Sc4Al4MoO15 in R-3 by ML-r²SCAN => static relative permittivity 27.7
ScAl3 (100) on a Li2S (111) substrate by ML-r2SCAN+rVV10 with HSE06 band edges (remark: this method failed a lab check) => electron Schottky barrier 1.35 eV